Sb(0001)/HfGeO4(112) interface
functional: ML-r2SCAN+rVV10 with HSE06 band edges
electron barrier: 2.8 eV

Ag(111)/YF3(111) interface
functional: ML-r2SCAN+rVV10 with HSE06 band edges
electron barrier: 4.3 eV

Au(111)/La2O3(0001) interface
functional: ML-r2SCAN+rVV10 with HSE06 band edges
electron barrier: 3.2 eV

Re(0001)/Li-terminated LiAlO2(101) interface
functional: ML-r2SCAN+rVV10 with HSE06 band edges
electron barrier: 2.5 eV

Ti(0001) on WO3(−101) (monoclinic tungsten trioxide structure)
functional: ML-r2SCAN+rVV10 with HSE06 band edges
electron barrier: 0.0 eV

Hf(0001) on LaInO3(001) (orthorhombic perovskite structure)
functional: ML-r2SCAN+rVV10 with HSE06 band edges
electron barrier: 0.7 eV

Zr(0001) on CaO(110) (rock salt structure)
functional: ML-r2SCAN+rVV10 with HSE06 band edges
electron barrier: 1.2 eV

CoAl(110)/SrF2(111) interface
functional: ML-r2SCAN+rVV10 with HSE06 band edges
electron barrier: 3.2 eV

Pb(111)/YAlO3(010) interface
functional: ML-r2SCAN+rVV10 with HSE06 band edges
electron barrier: 3.7 eV

Ca(111)/Y2SiO5(001) interface
functional: ML-r2SCAN+rVV10 with HSE06 band edges
electron barrier: 1.7 eV

RuAl(110)/BeAl2O4(101) interface
functional: ML-r2SCAN+rVV10 with HSE06 band edges
electron barrier: 4.5 eV

Ag(001)/NaTaO3(001) interface
functional: ML-r2SCAN+rVV10 with HSE06 band edges
electron barrier: 0.2 eV

La(001)/corundum-structured Al2O3(0001) interface
functional: ML-r2SCAN+rVV10 with HSE06 band edges
electron barrier: 3.3 eV

Al3Sc(111) on K-ended KMgF3(001) (cubic perovskite structure)
functional: ML-r2SCAN+rVV10 with HSE06 band edges
electron barrier: 3.7 eV

CuAu(101)/ZnAl2O4(001) interface
functional: ML-r2SCAN+rVV10 with HSE06 band edges
electron barrier: 2.8 eV

Ir(111)/LiYF4(101) interface
functional: ML-r2SCAN+rVV10 with HSE06 band edges
electron barrier: 5.0 eV

Ru(0001) on MgO(001) (rock salt structure)
functional: ML-r2SCAN+rVV10 with HSE06 band edges
electron barrier: 3.8 eV

Pd(111)/Sc2O3(110) interface
functional: ML-r2SCAN+rVV10 with HSE06 band edges
electron barrier: 3.0 eV

Au(111)/LaInO3(100) interface
functional: ML-r2SCAN+rVV10 with HSE06 band edges
electron barrier: 2.1 eV

CuAu(101) on GaPO4(01−12) (berlinite structure)
functional: ML-r2SCAN+rVV10 with HSE06 band edges
electron barrier: 2.7 eV

Au(001)/CaWO4(001) interface
functional: ML-r2SCAN+rVV10 with HSE06 band edges
electron barrier: 1.7 eV

Zn(0001)/AlN(10−10) interface
functional: ML-r2SCAN+rVV10 with HSE06 band edges
electron barrier: 2.7 eV

Al3Sc(111)/ThO2(110) interface
functional: ML-r2SCAN+rVV10 with HSE06 band edges
electron barrier: 2.3 eV

Ti(0001)/Sr-terminated SrHfO3(101) interface
functional: ML-r2SCAN+rVV10 with HSE06 band edges
electron barrier: 1.2 eV